Machine-learning estimates, not calculations

Q: What does ML-r2SCAN+rVV10 give for cobalt monosilicide (110) on top of trinickel phosphide (110)?
A: The ideal work of separation is 2.75 J m-2.